Machine-learning estimates for real and hypothetical materials (not calculations).

ML-r²SCAN run on Ag₄Mg₅Rh(1 1 0) surface (P4/mmm) finished: isotropic part of the surface stress tensor (positive for tension) = 1.15 N/m